Estimates, from a fitted model

# ML-estimated Debye temperature θ_D [kelvins]; ML-estimated energy of formation [eV/atom]; ML-estimated highest phonon frequency [cm^-1]
ZnInGaS<sub>4</sub> [P3m1], 280, -0.87, 403
Nb5Sn2Hg, 280, -0.19, 279
Ce3Si11Rh6C2, 400, -0.73, 625
DyAs<sub>2</sub>, 290, -1.07, 228
NdNBi, 170, -0.98, 494
Sc<sub>2</sub>CSe, 510, -1.44, 504
Mn<sub>0.404</sub>Zn<sub>0.606</sub>Se, 240, -0.85, 230
Hf<sub>0.96</sub>Zr<sub>0.04</sub>Br<sub>0.97</sub>O<sub>0.01</sub> [Fm-3m], 190, -1.22, 246
V<sub>0.73</sub>Re<sub>0.27</sub>, 400, -0.24, 308
Ti<sub>0.79</sub>Cr<sub>0.21</sub>B<sub>2</sub>, 1100, -0.93, 914
GaNiSb, 280, -0.35, 203
CaGa<sub>3</sub>, 310, -0.41, 235
C2CoTm, 460, -0.45, 1094
La2SeNiO6, 370, -2.52, 764
NiAsS<sub>3</sub>, 250, -0.33, 435
Ni<sub>0.833</sub>Nd<sub>0.017</sub>V<sub>2</sub>Se<sub>4</sub> [C2/m], 270, -0.78, 300